Surrogate-model predictions

Crystal; Symmetry; Case; Method; Result
monoclinic HfO2; -; Fe_Hf-W_Hf complex; ML-HSE06; binding energy (attraction positive) for Fe_Hf(-2) + W_Hf(-1) → Fe_Hf–W_Hf(-3) -0.36 eV
wurtzite GaN; P63mc; Cl_N substitution next to P on the N site; ML-predicted HSE06; binding energy (positive if they attract) (Cl_N(+2) + P_N(0) → Cl_N–P_N(+2)) -0.01 eV
β-SiC; -; Cl substituting for Si next to a Sb_C substitution; surrogate HSE06; binding energy in the neutral charge state 1.85 eV